ML estimates for possibly hypothetical materials.

| crystal | method | remark | modulus of elasticity [GPa] |
|---|---|---|---|
| a-Ge21Te28Se51 (at.%) | ML-r2SCAN+rVV10 | a learned potential made the glass | 15.8 |
| a-Si0.57Al0.31Ca0.12O1.212N0.342 | ML-r2SCAN+rVV10 | a learned potential made the glass | 114 |
| amorphous Si84B10Al6 oxynitride with 29% N | ML-r2SCAN+rVV10 | a learned potential made the glass | 107 |
| non-crystalline Si<sub>0.79</sub>Al<sub>0.13</sub>Mg<sub>0.08</sub>O<sub>1.86</sub> | ML-r2SCAN+rVV10 | a learned potential made the glass | 74 |
| a-(ZnO)0.77(SiO2)0.16(Ga2O3)0.07 | ML-r2SCAN+rVV10 | a learned potential made the glass | 88 |
| a-(B2O3)0.504(SiO2)0.374(Y2O3)0.122 | ML-r2SCAN+rVV10 | a learned potential made the glass | 53 |
| a-(Ta2O5)0.6(Al2O3)0.218(HfO2)0.182 | ML-r2SCAN+rVV10 | a learned potential made the glass | 101 |
| a-(ZrO2)0.449(TiO2)0.427(Ta2O5)0.124 | ML-r2SCAN+rVV10 | a learned potential made the glass | 120 |
| amorphous B77Al23 oxide | ML-r2SCAN+rVV10 | a learned potential made the glass | 43.3 |
| a-Si9Te61Se22S8 (at.%) | ML-r2SCAN+rVV10 | a learned potential made the glass | 17.0 |
| a-ZrO2–SiO2 (94 mol% ZrO2, 6 mol% SiO2) | ML-r2SCAN+rVV10 | a learned potential made the glass | 137 |
| a-Si46C34H20 (2.415 g/cc) | ML-r2SCAN+rVV10 | a learned potential made the glass | 174 |
| amorphous Y70B30 alloy (2.243 g/cc) | ML-r2SCAN+rVV10 | a learned potential made the glass | 57 |
| amorphous Zr56Co9B35 alloy (at.%) | ML-r²SCAN | a learned potential made the glass; the modulus is about 15% above a fully relaxed glass's | 128 |
| amorphous Fe60Zr13Mo6B21 alloy (at.%) | ML-r²SCAN | a learned potential made the glass; the modulus is about 15% above a fully relaxed glass's | 153 |
| a-(HfO2)0.644(SiO2)0.244(Nb2O5)0.111 | ML-r2SCAN+rVV10 | a learned potential made the glass | 107 |
| a-B72C22H6 (1.639 g/cc) | ML-r2SCAN+rVV10 | a learned potential made the glass | 151 |
| a-Nb0.57Zr0.43O1.959N0.218 | ML-r2SCAN+rVV10 | a learned potential made the glass | 111 |
| a-(MgO)0.656(HfO2)0.233(P2O5)0.111 | ML-r2SCAN+rVV10 | a learned potential made the glass | 114 |
| amorphous W37Ni28B18P17 alloy (at.%) | ML-r²SCAN | a learned potential made the glass; the modulus is about 15% above a fully relaxed glass's | 200 |
| a-(SiO2)0.699(B2O3)0.205(MgO)0.096 | ML-r2SCAN+rVV10 | a learned potential made the glass | 50.9 |
| amorphous S61B17Hf12Ca10 oxide | ML-r2SCAN+rVV10 | a learned potential made the glass | 48.7 |
| amorphous Ge42S21Te21Se16 | ML-r2SCAN+rVV10 | a learned potential made the glass | 24.8 |
| amorphous Ni56N32H12 at 2.583 g/cm³ | ML-r2SCAN+rVV10 | a learned potential made the glass | 174 |